Surrogate-model predictions

ML-predicted HSE06 run on diamond, Ru_C-Na_i complex finished: binding energy (Fermi level at the valence band's top) = -1.34 eV
ML-predicted HSE06 run on crystalline InGaZnO4, with Ga and Zn ordered in rows, complex of Ti in place of one Ga atom and Zn at an O site (remark: shallow levels aren't counted) finished: transition level above valence band (+3/+1) = 1.65 eV
ML-predicted HSE06 run on alpha-CaF2, substitutional arsenic on the calcium sublattice paired with magnesium substituting for calcium (remark: shallow levels aren't counted) finished: position of the -3/-4 level above the VBM = 9.42 eV
surrogate HSE06 run on c-BN, first-neighbour pair formed by the Zr-on-B substitution and P at a site normally held by N finished: energy lowering upon pairing, P_N(0) + Zr_B(0) → P_N–Zr_B(0) = 0 eV
ML-predicted HSE06 run on BAs (F-43m), La_B + V_B complex carrying total charge -1, zinc-blende finished: long-range migration barrier = 3.98 eV
ML-estimated HSE06 run on anatase TiO2 (I41/amd), Ta_Ti-Ti_i complex finished: binding energy (Fermi level at the conduction band's bottom) = -0.19 eV
ML-estimated HSE06 run on wurtzite GaN, interstitial Li atom and the Ga monovacancy side by side (remark: shallow levels aren't counted) finished: energy of the -1/-2 transition above the valence band top = 1.47 eV
surrogate r2SCAN run on YF3 (Pnma), interstitial S diffusion, orthorhombic, charge -2 finished: migration barrier = 1.11 eV
surrogate HSE06 run on 4H-SiC, Zn_Si-N_i pair (remark: shallow levels aren't counted) finished: position of the -1/-2 level above the VBM = 2.39 eV
ML-predicted HSE06 run on ZnSe, -1 state of the Au interstitial, zinc-blende finished: migration enthalpy = 0.78 eV
ML-HSE06 run on wurtzite AlN, Ta at a site normally held by Al immediately neighbouring As on the N sublattice finished: binding energy with pair and constituents neutral = 0.77 eV
surrogate HSE06 run on 2H-WS2 (P63/mmc), Lu on W's site next to Ta on W's site finished: binding energy when E_F lies at mid-gap = -0.63 eV